Machine-learning estimates, not calculations

Q: What does ML-r2SCAN+rVV10 give for Fm-3m Co(111) on P4/nmm ZrSiSe(001)?
A: The ideal work of separation (W_sep) is 1.4 J/m^2.

Task: estimate the ML-r2SCAN+rVV10 result for Nb₃Pt(110) on top of Sn(101).
Answer: ideal work of separation (W_sep) 3.4 J/m^2

Task: estimate the ML-r2SCAN+rVV10 result for Na₂Te(111) on top of Zr₃GeO₈(103).
Answer: ideal work of separation (W_sep) 0.9 J/m^2

Q: What does ML-r2SCAN+rVV10 give for Pm-3m CoAl(110) on P4/nmm NdOBr(001) (remark: this method failed a lab check: work of separation)?
A: The ideal work of separation (W_sep) is 0.3 J/m^2.

Task: estimate the ML-r2SCAN+rVV10 result for HoHg(110) on top of Mg₄Nb₂O₉(0001) (remark: this method failed a lab check: work of separation).
Answer: ideal work of separation (W_sep) 1.5 J/m^2

Q: What does ML-r2SCAN+rVV10 give for YPO₄(110) on top of AlN(101̄0)?
A: The ideal work of separation (W_sep) is 1.2 J/m^2.

Q: What does ML-r2SCAN+rVV10 give for Re(101̄0) on top of Ti₅Te₄(110)?
A: The ideal work of separation (W_sep) is 2 J/m^2.

Task: estimate the ML-r2SCAN+rVV10 result for SrPd₅(0001) on top of hexagonal GaN(101̄0) (remark: this method failed a lab check: work of separation).
Answer: ideal work of separation (W_sep) 2.6 J/m^2

Task: estimate the ML-r2SCAN+rVV10 result for Pm-3m SrTl(100) on P4/nmm SrHBr(001) (remark: this method failed a lab check: work of separation).
Answer: ideal work of separation (W_sep) 0.4 J/m^2

Q: What does ML-r2SCAN+rVV10 give for Sn(110) on top of Na₂Te(110) (remark: this method failed a lab check: work of separation)?
A: The ideal work of separation (W_sep) is 0.5 J/m^2.

Q: What does ML-r2SCAN+rVV10 give for hexagonal Co(0001) on top of CaMg₂As₂(101̄1) (remark: this method failed a lab check: work of separation)?
A: The ideal work of separation (W_sep) is 1.3 J/m^2.

Q: What does ML-r2SCAN+rVV10 give for I4/mmm Ca4P2O(101) on I-42d CuInSe2(110)?
A: The ideal work of separation (W_sep) is 0.8 J/m^2.

Task: estimate the ML-r2SCAN+rVV10 result for Fm-3m Li2S(111) on Fm-3m PbTe(111).
Answer: ideal work of separation (W_sep) 0.3 J/m^2

Task: estimate the ML-r2SCAN+rVV10 result for Pnma Cr3C(011) on P4/mmm MnPd(101).
Answer: ideal work of separation (W_sep) 4.1 J/m^2

Q: What does ML-r2SCAN+rVV10 give for InTe(100) on top of AlB₂(101̄2)?
A: The ideal work of separation (W_sep) is 0.9 J/m^2.

Task: estimate the ML-r2SCAN+rVV10 result for BaMoO₃(100) on top of BiInO₃(110) (remark: this method failed a lab check: work of separation).
Answer: ideal work of separation (W_sep) 1.5 J/m^2

Task: estimate the ML-r2SCAN+rVV10 result for Ti₆Ge₅(011) on top of Sc₅Ge₃(101̄1).
Answer: ideal work of separation (W_sep) 2.7 J/m^2

Q: What does ML-r2SCAN+rVV10 give for Pm-3m HoRh(111) on P63/mmc Ti3SiC2(0001)?
A: The ideal work of separation (W_sep) is 4.2 J/m^2.

Task: estimate the ML-r2SCAN+rVV10 result for LaMg₂(100) on top of ScSe(100).
Answer: ideal work of separation (W_sep) 1 J/m^2

Q: What does ML-r2SCAN+rVV10 give for the YOF(0001)–Au(001) interface (remark: this method failed a lab check: a work of adhesion's change between two substrates)?
A: The separation work is 0.5 J/m^2.

Q: What does ML-r2SCAN+rVV10 give for R-3c Ga2O3(01-12) on P2/c YTaO4(001)?
A: The ideal work of separation (W_sep) is 2.2 J/m^2.

Task: estimate the ML-r2SCAN+rVV10 result for Ni₃Ge(100) on top of Lu₂Sn₂O₇(110) (remark: this method failed a lab check: work of separation).
Answer: ideal work of separation (W_sep) 1.7 J/m^2

Q: What does ML-r2SCAN+rVV10 give for NdHg(110) on top of NbGa₃(112)?
A: The ideal work of separation (W_sep) is 2.2 J/m^2.

Task: estimate the ML-r2SCAN+rVV10 result for ZrRh₃(110) on top of Ti₂AlN(0001).
Answer: ideal work of separation (W_sep) 5.4 J/m^2

Q: What does ML-r2SCAN+rVV10 give for P21/c Ca3WO6(010) on Fm-3m Rb2Se(110)?
A: The ideal work of separation (W_sep) is 1.1 J/m^2.

Q: What does ML-r2SCAN+rVV10 give for V₃Sb(110) on top of Nb₅Se₄(110)?
A: The ideal work of separation (W_sep) is 3 J/m^2.

Task: estimate the ML-r2SCAN+rVV10 result for Hf(0001) on top of B₁₃C₂(0001).
Answer: ideal work of separation (W_sep) 5.2 J/m^2

Task: estimate the ML-r2SCAN+rVV10 result for WN(0001) on top of Mg(101̄1).
Answer: ideal work of separation (W_sep) 4 J/m^2

Q: What does ML-r2SCAN+rVV10 give for YPt₂(100) on top of CdUO₄(010) (remark: this method failed a lab check: work of separation)?
A: The ideal work of separation (W_sep) is 2.3 J/m^2.

Task: estimate the ML-r2SCAN+rVV10 result for YPt₂(110) on top of ScGe(001).
Answer: ideal work of separation (W_sep) 3.1 J/m^2

Q: What does ML-r2SCAN+rVV10 give for Mg(0001) on top of TlBiS₂(0001) (remark: this method failed a lab check: work of separation)?
A: The ideal work of separation (W_sep) is 0.3 J/m^2.

Task: estimate the ML-r2SCAN+rVV10 result for SrSn(010) on top of SnSe₂(0001) (remark: this method failed a lab check: work of separation).
Answer: ideal work of separation (W_sep) 1.1 J/m^2